Machine-learning estimates, not calculations

- P21/c TaON(100) on P2/c InTaO4(010): ML-estimated r2SCAN+rVV10 ideal work of separation (W_sep) 1.68 J/m2
- Al3Sc(111) in contact with N-terminated TaN(10−12) (tungsten carbide structure): ML-estimated r2SCAN+rVV10 (remark: this method has passed no lab check, and failed one on pairs that react) separation work 2.91 J/m2
- R-3m Sb(0001) on P-6m2 TaN(10-10): ML-estimated r2SCAN+rVV10 ideal work of separation (W_sep) 0.53 J/m2
- I4/mmm Gd2BiO2(001) on Pm-3m VIr3(100): ML-estimated r2SCAN+rVV10 ideal work of separation (W_sep) 4.11 J/m2
- Cmcm HfSi2(010) on Fm-3m LuN(100): ML-estimated r2SCAN+rVV10 (remark: this method failed a lab check: work of separation) ideal work of separation (W_sep) 1.67 J/m2
- I-4 Ni3P(110) on Fm-3m NaI(110): ML-estimated r2SCAN+rVV10 (remark: this method failed a lab check: work of separation) ideal work of separation (W_sep) 0.64 J/m2
- Im-3m Mo(110) on Pmc2_1 ScAlN2(110) [wurtzite (10-10)]: ML-estimated r2SCAN+rVV10 (remark: this method failed a lab check: work of separation) ideal work of separation (W_sep) 2.45 J/m2
- Pb(001) on Ta-ended TaN(0001) (tungsten carbide structure): ML-estimated r2SCAN+rVV10 (remark: this method has passed no lab check, and failed one on pairs that react) separation work 2.68 J/m2
- Fm-3m Cu(110) on R-3m UO2F2(0001): ML-estimated r2SCAN+rVV10 (remark: this method failed a lab check: work of separation) ideal work of separation (W_sep) 0.96 J/m2
- Ni(001) in contact with HfN(001) (rock salt structure): ML-estimated r2SCAN+rVV10 (remark: this method has passed no lab check, and failed one on pairs that react) separation work 3.75 J/m2
- Fm-3m TaN(100) on P4/mmm FePd(001): ML-estimated r2SCAN+rVV10 ideal work of separation (W_sep) 3.55 J/m2
- C2/c CaGa4O7(100) on I-4 InPS4(100): ML-estimated r2SCAN+rVV10 ideal work of separation (W_sep) 0.94 J/m2